Machine-learning estimates for possibly hypothetical materials (not simulated directly):

At the ML-r²SCAN level, a Ni/SiGe(110) Schottky junction shows an interfacial energy γ of -0.75 J/m2.

According to ML-r²SCAN, Ca1 Mg1 S2 (Cmcm, #63) (remark: without LO-TO splitting) has a highest-frequency Γ mode without LO–TO splitting of 373 cm-1.

According to ML-r²SCAN+rVV10 with HSE06 band edges, I4/mmm La2BiO2(103) on P4/nmm SrZrN2(001) (remark: this method failed a lab check) has a Schottky barrier height for electrons of 0.66 eV.

According to ML-r²SCAN+rVV10, Sr6Bi3As (P21/c) (temperature: 300) has a Tr(κ_L)/3 of the isotopically pure material at 300 K (BTE, r2SCAN functional) of 0.51 W/(m K).